Calculated results with some random noise added

[approximate HSE06] BAs (F-43m), Ta migration by the interstitial mechanism, zinc-blende, charge 0, unpaired electrons: 1: E_m (3D) = 3.03 eV
[approximate HSE06] α-quartz silicon dioxide, fluorine–germanium defect pair (FO–GeSi): binding energy E_b (F_O^{-} + Ge_Si^{0} ⇌ (F_O–Ge_Si)^{-}, isolated defects minus complex) = 1.65 eV